Within ML-r2SCAN, Ti3NIn (Cmcm) is found to have an estimated E_gap of 0.00 eV. Within ML-r2SCAN, CeAg2UO2Te2 (No. 99) is found to have a me* of 2.34 m_e. Within ML-r2SCAN, Sc18Nb6Si7Ge21As20 (No. 99) is found to have an estimated E_gap of 0.00 eV. Zr2PdGa8 (P4/mmm) was studied in ML-r2SCAN, where its rigidity modulus equals 39.4 GPa. SrRhCd2 (No. 63) was studied in ML-r2SCAN, where its bulk elastic modulus equals 53 GPa. Within ML-r²SCAN+rVV10, K3LaVBi2Se11 (C2/m) is found to have a rigidity modulus of 11.9 GPa. Fm-3m ZrN(100) on Pm-3m PbTiO3(100) was studied in ML-r²SCAN+rVV10 (remark: this method failed a lab check), where its interface separation energy equals 2.27 J/m^2. melt-quenched amorphous 60SiO2-25ZnO-15ZrO2 (mol%) was studied in ML-r²SCAN with HSE06's shift (remark: a learned potential made the glass; this method failed a lab check), where its estimated Tauc gap equals 5.58 eV.